Task: estimate the ML-r²SCAN+rVV10 result for amorphous silicon-arsenic-antimony-selenium (8 at.% Si, 25 at.% As, 5 at.% Sb and 62 at.% Se) (remark: a learned potential made the glass).
Answer: ΔE_f -0.13 eV/atom